| crystal | symmetry | functional | bulk modulus K [GPa] |
|---|---|---|---|
| LiSr₄AuO₄(MnO₃)₂ | I4̄2m | ML-r²SCAN+U | 108 |
| Tl2(HPO3)3 | P63/m | ML-r2SCAN | 18.7 |